# A fitted model's guesses for possibly hypothetical materials (not first-principles results)

ML-r²SCAN run on RbSrPO4 [Pmc21], at 300 K finished: isotopically pure lattice thermal conductivity = 1.19 W/(m K)
ML-r²SCAN run on LiAl₃SiAs₂ [P3m1, trigonal], temperature: 300 finished: mean lattice thermal conductivity with one isotope of each element at 300 K by the Boltzmann equation in r2SCAN = 10.1 W/(m K)
ML-r²SCAN+rVV10 run on Na2S2 [Immm], at 300 K finished: isotopically pure lattice thermal conductivity = 2.89 W/(m K)
ML-r²SCAN run on Sc₄Si₂CO₁₂ [Pmn2₁, orthorhombic], temperature: 300 finished: mean lattice thermal conductivity with one isotope of each element at 300 K by the Boltzmann equation in r2SCAN = 6.2 W/(m K)
ML-r²SCAN run on CaLa₂F₈ [C2/m, monoclinic], T/K = 300 finished: isotopically pure lattice thermal conductivity = 2.17 W/(m K)
ML-r²SCAN+rVV10 run on MgSb2 [P-1], temperature: 300 finished: mean lattice thermal conductivity with one isotope of each element at 300 K by the Boltzmann equation in r2SCAN = 2.42 W/(m K)
ML-r²SCAN+U+rVV10 run on K₃V₂Br₉ [P6₃/mmc, hexagonal], T/K = 300 finished: isotopically pure lattice thermal conductivity = 0.38 W/(m K)
ML-r²SCAN+rVV10 run on MnTaTe [F-43m, cubic], T/K = 300 finished: isotopically pure lattice thermal conductivity = 25.0 W/(m K)
ML-r²SCAN run on Mg₂Ni₂Al₂O₉ [P-3c1, trigonal], temperature: 300 finished: mean lattice thermal conductivity with one isotope of each element at 300 K by the Boltzmann equation in r2SCAN = 19.6 W/(m K)
ML-r²SCAN run on PbBe₄HfO₇ [P6₃mc, hexagonal], T/K = 300 finished: isotopically pure lattice thermal conductivity = 4.2 W/(m K)
ML-r²SCAN+rVV10 run on BiInTe [Pm, monoclinic], T/K = 300 finished: isotopically pure lattice thermal conductivity = 2.09 W/(m K)
ML-r²SCAN run on Rb₂Li₂SiSe₄ [P-1, triclinic], T/K = 300 finished: isotopically pure lattice thermal conductivity = 0.61 W/(m K)
ML-r²SCAN+U run on Y2Al4Cu14Ni7O30 [P-1], at 300 K finished: isotopically pure lattice thermal conductivity = 6.5 W/(m K)
ML-r²SCAN+U run on garnet-type Mn₃Cr₂Ge₃O₁₂, T/K = 300 finished: isotopically pure lattice thermal conductivity = 2.48 W/(m K)
ML-r²SCAN run on Zr(AsO4)F [C2/m], at 300 K finished: isotopically pure lattice thermal conductivity = 4.7 W/(m K)
ML-r²SCAN+U+rVV10 run on MgMoRuO₆ [P2₁2₁2, orthorhombic], T/K = 300 finished: isotopically pure lattice thermal conductivity = 6.7 W/(m K)
ML-r²SCAN run on Mn₄InGaO₇ [C2/m, monoclinic], T/K = 300 finished: isotopically pure lattice thermal conductivity = 9.9 W/(m K)
ML-r²SCAN+rVV10 run on C₁₄H₁₂N₂O [P-1, triclinic], T/K = 300 finished: isotopically pure lattice thermal conductivity = 1.90 W/(m K)
ML-r²SCAN run on Sr₂Ca(AlO₃)₂ [P4/n, tetragonal], T/K = 300 finished: isotopically pure lattice thermal conductivity = 3.9 W/(m K)
ML-r²SCAN run on Lu₂Ti₂O₇ [C2/m, monoclinic], T/K = 300 finished: isotopically pure lattice thermal conductivity = 5.5 W/(m K)
ML-r²SCAN run on GdSc3Cr2O12 [P321], at 300 K finished: isotopically pure lattice thermal conductivity = 1.53 W/(m K)
ML-r²SCAN run on Ta₂AlBO₈ [P2₁/m, monoclinic] finished: mean lattice thermal conductivity with one isotope of each element at 300 K by the Boltzmann equation in r2SCAN = 12.0 W/(m K)
ML-r²SCAN run on CuCd2BSe4 [I-4] finished: mean lattice thermal conductivity with one isotope of each element at 300 K by the Boltzmann equation in r2SCAN = 2.99 W/(m K)
ML-r²SCAN run on Ba2LaTaO6 [C2/m], at 300 K finished: isotopically pure lattice thermal conductivity = 1.38 W/(m K)